In place of calculations or measurements, all entries below give a machine-learned model's estimate of what the named method would yield. Some random noise has been added.

For the Al_i defect trapped by a complex of one vacancy and two Sn on adjoining lattice sites in diamond-cubic germanium, the trap binding energy (last interstitial only, all species neutral, positive if trapped) at the ML-estimated HSE06 level of theory is about 4.3 eV.
In the ML-estimated HSE06 description of substitutional Si on the P site next to interstitial Ru in zinc-blende indium phosphide, the binding energy (positive if they attract) (between neutral defects) is about 2.0 eV.
For one Hf atom in an interstitial position at an interface site in the ScSi (CrB type)/SiGe (001) stack (remark: an idealized interface), the best-site segregation energy expected from ML-estimated r2SCAN is about -2.40 eV.
Estimated E_b (positive = bound) for neutral pair from neutral constituents for a pair made of Pt on a lattice site and Sr on a lattice site in α-Ge (ML-estimated HSE06): 1.5 eV.
Evaluating the work of adhesion (energy per area to part the interface into relaxed surfaces, leaving the impurity where the energy is lower) for Zr-terminated ZrB2 (0001) coated with CuAu (101), with 9.0 atoms of F per square nanometre at the boundary (remark: not checked against measurements) with ML-estimated r2SCAN gives about 0.35 J m-2.
[ML-estimated HSE06] The binding energy Eb for neutral defects (energy cost of separating the pair) for cobalt incorporated on the tungsten sublattice next to cobalt incorporated on the tungsten sublattice in 2H-WSe₂ (P6₃/mmc, no. 194) is 0.8 eV.
ML-estimated r2SCAN | an interstitial Mo atom at the Si (001) face beneath a layer of BaGe (remark: an idealized interface) | segregation energy (final minus initial energy as the dopant leaves the semiconductor interior for the best interface site) | about -0.7 eV
Method: ML-estimated r2SCAN; property: relaxed separation work; structure: an interface holding 2.8 Cl atoms per square nanometre between Re (0001) and MoSi2 (001) (remark: not checked against measurements); value: 1.32 J m-2.
